Predictions of a model fitted to DFT for materials that may not exist (not calculations).

ML-r2SCAN+rVV10 run on Ta2SSe2 (space group R-3c, no. 167) finished: dielectric loss factor ε″ at 633 nm wavelength = 9
ML-r2SCAN run on Ge5Sb12Ru2Rh5 (space group P-421m, no. 113) finished: dielectric loss factor ε″ at 633 nm wavelength = 22
ML-r2SCAN+rVV10 run on Y4SbTeSe2 (space group P-6m2, no. 187) finished: dielectric loss factor ε″ at 633 nm wavelength = 6
ML-r2SCAN run on La6Mg3In4SbPt14 (space group P21, no. 4) finished: dielectric loss factor ε″ at 633 nm wavelength = 17
ML-r2SCAN run on Sc8Ir2Pt (space group C2/m) finished: dielectric loss factor ε″ at 633 nm wavelength = 17
ML-r2SCAN run on TaMn3Cr5Co2 (space group Cmmm) finished: dielectric loss factor ε″ at 633 nm wavelength = 27
ML-r2SCAN run on Cs3ScTa9Se10 (space group P63/m, no. 176) finished: dielectric loss factor ε″ at 633 nm wavelength = 8
ML-r2SCAN+rVV10 run on Sr2RhPdGe2 (space group Ibam, no. 72) finished: dielectric loss factor ε″ at 633 nm wavelength = 12
ML-r2SCAN run on Zr4CoOs3 (space group P4/mmm, no. 123) finished: dielectric loss factor ε″ at 633 nm wavelength = 22
ML-r2SCAN run on LaY17Mg11In28F21 (space group P-4m2) finished: dielectric loss factor ε″ at 633 nm wavelength = 21
ML-r2SCAN run on Mg3Pd4 (space group Amm2, no. 38) finished: dielectric loss factor ε″ at 633 nm wavelength = 13
ML-r2SCAN run on Ho2AgZn5 (space group Cmcm, no. 63) finished: dielectric loss factor ε″ at 633 nm wavelength = 13
ML-r2SCAN run on BaMgPtAl (space group R3m) finished: dielectric loss factor ε″ at 633 nm wavelength = 10
ML-r2SCAN run on RuV4S8 (space group P63/mmc, no. 194) finished: dielectric loss factor ε″ at 633 nm wavelength = 12
ML-r2SCAN+rVV10 run on Ca2Sr2Sb (space group C2/c) finished: dielectric loss factor ε″ at 633 nm wavelength = 8
ML-r2SCAN run on HfTa3Mn2V3Ni3 (space group P4mm, no. 99) finished: dielectric loss factor ε″ at 633 nm wavelength = 27
ML-r2SCAN run on V3SiB4 (space group Pmmm) finished: dielectric loss factor ε″ at 633 nm wavelength = 21
ML-r2SCAN run on Pt5Zr3 (space group P4/mmm) finished: dielectric loss factor ε″ at 633 nm wavelength = 11
ML-r2SCAN run on Zr4GeN2P (space group P-6m2, no. 187) finished: dielectric loss factor ε″ at 633 nm wavelength = 21
ML-r2SCAN run on DyMn3 (space group Fm-3m) finished: dielectric loss factor ε″ at 633 nm wavelength = 13
ML-r2SCAN run on Cr4GaC2P (space group Fmm2, no. 42) finished: dielectric loss factor ε″ at 633 nm wavelength = 22
ML-r2SCAN run on Zr6Zn4SiRh3 (space group P4/nmm, no. 129) finished: dielectric loss factor ε″ at 633 nm wavelength = 24
ML-r2SCAN run on SrCu2FeAl (space group Imm2) finished: dielectric loss factor ε″ at 633 nm wavelength = 17
ML-r2SCAN run on AcMg2Cd4 (space group I4/mmm) finished: dielectric loss factor ε″ at 633 nm wavelength = 29